Estimates, from a fitted model

Table. ML-estimated band gap [eV].
Ba₂Eu₁₂Mn₂Si₃S₂₂: 1.88
CsSn₀.₉₈Ge₀.₀₂Br₃: 1.82
Sr3Na2O4: 4.87
CsK₃Se₈Si₃: 2.82
WSe1.13Te0.87: 1.18
Si₀.₀₆Te₀.₀₂Pb₀.₉₈Se₀.₉₄: 0.31
CaTe₀.₉₇O₀.₀₃: 3.81
FeCl₀.₀₆F₂.₉₄: 3.92
SeI4: 1.20
Zn₀.₉Be₀.₁Sb₂O₄: 3.05
Te₀.₁₄MoSe₁.₈₆: 1.43
Ca₁.₈₈Sr₀.₁₂YTaO₆: 4.73
Sr2Mg0.5Mn0.5P2: 1.16
Mg₆Tl₃Sb₃Se₇S₅: 1.77
Zn₀.₂₅Cd₀.₇₅SnAs₂ (space group I4̄2d, no. 122): 0.37
Cd₂GeSe₄: 1.83
GaFe₃TeO₉: 2.31
SrCaAl4O8: 6.64
CsGdTe₂: 2.34
Na0.05K0.95AsSe2: 1.86
Cs₂In₂P₂PtSe₉: 1.92
Li2CdSiSb4Se10: 1.30
SrLi₂SiSe₄: 3.29
Li₂As₂MoO₉ (space group C2/c, no. 15): 3.43
KHgLiS₂: 2.20
K₁.₉₅Tl₀.₀₅SbCl₃F₂: 3.97
WAg₂Se₄: 1.64
TiO1.99S0.01: 3.13
Ce₀.₉₅Y₀.₀₅SF: 2.06
C0.8B0.2I4: 2.12
Sm₀.₈₅Er₀.₁₅CoO₂.₉₈₂: 1.28
Cu₂ZnSnS₀.₈Se₃.₂: 1.14